Estimates, from a fitted model

Each compound, then its ML-estimated elastic constant C12 [GPa]
Hf₀.₉Gd₀.₁O₁.₉₀₉: 146
BiAs: 28.3